Estimated by a model fitted to DFT

{"formula": "P-6m2 TaN(11-20) on Pm-3m YZn(110)", "xc": "ML-r²SCAN+rVV10", "work of separation [J/m²]": 4.05}
{"formula": "Bi2Al4O9(010)/AlGaAs2(100) [zincblende (110)] stack", "xc": "ML-r²SCAN+rVV10", "work of separation [J/m²]": 0.81}
{"formula": "Cd(0001) on Al-terminated 312 MAX-structured Ti3AlC2(0001)", "xc": "ML-r²SCAN+rVV10", "remark": "this method has passed no lab check, and failed one on pairs that react", "work of separation [J/m²]": 1.5}
{"formula": "MgF2(100)/Ba3P4(100) stack", "xc": "ML-r²SCAN+rVV10", "work of separation [J/m²]": 1.04}
{"formula": "CuAu(101) on MnP-structured PdSi(111)", "xc": "ML-r²SCAN+rVV10", "remark": "this method has passed no lab check, and failed one on pairs that react", "work of separation [J/m²]": 2.23}
{"formula": "I4/mmm WSi2(001) on Fd-3m Bi2Ru2O7(100)", "xc": "ML-r²SCAN+rVV10", "work of separation [J/m²]": 2.56}
{"formula": "PdGe(101)/Cs(100) stack", "xc": "ML-r²SCAN+rVV10", "work of separation [J/m²]": 1.17}
{"formula": "Li2O(111)/SrCl2(111) stack", "xc": "ML-r²SCAN+rVV10", "work of separation [J/m²]": 0.22}